Machine-learning estimates, not calculations

film of cubic RuAl (110) on monoclinic Ba$_2$ZnO$_3$ (010) by surrogate r²SCAN+rVV10 (remark: this method failed a lab check: work of separation) -> work of separation W$_{sep}$ 0.83 J/m^2
film of orthorhombic TlF (001) on α-Mg$_3$Sb$_2$ (0001) by surrogate r²SCAN+rVV10 -> work of separation W$_{sep}$ 0.94 J/m^2